# Learned estimates of DFT results for real and hypothetical materials (not calculations)

[ML-r2SCAN] Co₃Si₂Ni₇Pt₃ (space group #127): formation energy = -0.24 eV per atom
[ML-r2SCAN+rVV10 with HSE06 band edges] P-3m1 CaCd2As2(0001) on Fm-3m NaCl(100): valence offset (film less substrate) = 4.07 eV
[ML-r2SCAN+rVV10] C49-type TiSi₂(001) with a Fe(110) overlayer (remark: this method failed a lab check): work of separation = 4.04 J/m²
[ML-r2SCAN] Cu₂GeO₄(210) (space group #62): surface energy = 0.87 J/m²
[ML-r2SCAN] ScNiGa₂ on top of GaP(001): interface energy = 0.51 J/m²
[ML-r2SCAN+rVV10 with HSE06 band edges] MgWO₄(110) [P2/c] on top of ZnS(101̄0) [P6₃mc] [4H polytype]: valence offset (film less substrate) = -2.52 eV
[ML-r2SCAN+rVV10 with HSE06 band edges] C2/c Bi2Se3O10(100) on Cc Ga2Se3(010): valence offset (film less substrate) = -2.77 eV
[ML-r2SCAN] silicon calcium zirconium oxide glass (Ca/(Si+Ca+Zr) = 0.26, Zr/(Si+Ca+Zr) = 0.17) (remark: a learned potential made the glass): static dielectric constant = 8.5
[ML-r2SCAN+rVV10] C₁₂H₁₀BrNO (space group #2): electron effective mass = 5.8 electron masses
[ML-r2SCAN] YScMnFeGe₂C(011̄5) (space group #146): work function = 3.89 eV
[ML-r2SCAN+rVV10 with HSE06 band edges] P63cm GdInO3(10-10) on F-43m GaAs(111)B, fit 3 (remark: 4f levels left out): valence offset (film less substrate) = -2.58 eV
[ML-r2SCAN+rVV10] CsBe₅Zr₆AsTe₆ (space group #189): predicted band gap = 0.00 eV
[ML-r2SCAN+rVV10] titanium tantalum scandium oxide glass (Ta/(Ti+Ta+Sc) = 0.4, Sc/(Ti+Ta+Sc) = 0.09) (remark: a learned potential made the glass): Young's modulus = 107 GPa
[ML-r2SCAN] AlScSe₃(101̄0) (space group #194): surface energy = 0.26 J/m²
[ML-r2SCAN] Mg₂Ba₃S₅(001) (space group #5): ionization energy = 4.74 eV
[ML-r2SCAN+rVV10] Pt₂IrTe₆ (space group #12): plasma frequency = 2.90 eV
[ML-r2SCAN+rVV10] Ni₅SiS₂(001) (space group #139): work function = 5.19 eV
[ML-r2SCAN] SrLa₄YTa₄ (space group #123): plasma frequency = 2.97 eV
[ML-r2SCAN+rVV10] BHfON glass (31.1 at.% B, 12.1 at.% Hf, 28.4 at.% O and 28.4 at.% N) (remark: a learned potential made the glass): Young's modulus = 105 GPa
[ML-r2SCAN] bcc zinc, dilute Al impurity: heat of solution from its element = 0.07 eV
[ML-r2SCAN] AgSrAlF₆ (space group #150): predicted band gap = 3.50 eV
[ML-HSE06] Bi₂WO₆ (bismuth tungstate) (space group #5): electronic permittivity = 5.31
[ML-r2SCAN+rVV10 with HSE06 band edges] Ir₃Si₄(100) [Pnma]/BaAgSb(0001) [P6₃/mmc] Schottky contact, fit 2 (remark: this method failed a lab check): electron barrier = 0.70 eV
[ML-r2SCAN+rVV10] C₁₄H₁₄FeN₁₀ (space group #14): hole mass = 13.2 m_e
[ML-r2SCAN+rVV10 with HSE06 band edges] Sb(011̄2)/monolayer MoSSe (Se side down) (remark: this method failed a lab check): electron barrier = 0.71 eV
[ML-r2SCAN with HSE06's shift] GeYON glass (28.7 at.% Ge, 14.8 at.% Y, 10.7 at.% O and 45.8 at.% N) (remark: a learned potential made the glass; this method failed a lab check): predicted Tauc gap = 3.28 eV
[ML-r2SCAN+rVV10] Fe2SiGeN4 (space group Pmn21): bulk modulus = 201 GPa
[ML-r2SCAN+rVV10] LaScO₃(001) with a Tl(0001) overlayer (remark: this method failed a lab check): work of separation = 0.58 J/m²
[ML-r2SCAN] W₂NiRh₂Ir₃ (space group #38): plasma frequency = 3.62 eV
[an ML model of the study of a defect (r2SCAN, against HSE06's band edges)] BiSc2O5 (space group C2/c), interstitial H (remark: further charges may be stable): defect's formation energy in mid-gap, under the growth that favours it = 0.32 eV
[ML-r2SCAN] Ti₉Al₁₂Pd₁₄Pt (space group #164): formation energy = -0.79 eV per atom
[ML-r2SCAN with hybrid band edges] a-Zn₀.₆Ti₀.₄O₁.₄ on top of monolayer MoS₂ (remark: a learned potential made the glass; this method failed a lab check): electron barrier = 1.55 eV